Surrogate-model predictions

ML-predicted r2SCAN+rVV10 gives the Sb₂Te(0001)/cubic ZnS(111)B interface (remark: this method failed a lab check: work of separation) a W_sep of 0.41 J/m2. ML-predicted r2SCAN+rVV10 gives Fm-3m ScB12(110) on R32 Ni3Se2(01-12) a W_sep of 1.65 J/m2. ML-predicted r2SCAN+rVV10 predicts that the PbTi₃O₇(001)/SrSb₂O₆(101̄1) interface has a W_sep of 0.92 J/m2. ML-predicted r2SCAN+rVV10 predicts that the CoSi(100)/Ba₅Sb₄(100) interface (remark: this method failed a lab check: work of separation) has a W_sep of 1.69 J/m2. ML-predicted r2SCAN+rVV10 predicts that the YbIn(100)/In(101) interface has a W_sep of 1.7 J/m2. ML-predicted r2SCAN+rVV10 gives the TmMg(100)/Pt(111) interface a W_sep of 4.99 J/m2. ML-predicted r2SCAN+rVV10 gives the NaO(101̄0)/BaZrO₃(110) interface a W_sep of 1.96 J/m2. ML-predicted r2SCAN+rVV10 predicts that the V₂AlC(0001)/TiAl₃(112) interface has a W_sep of 4.35 J/m2.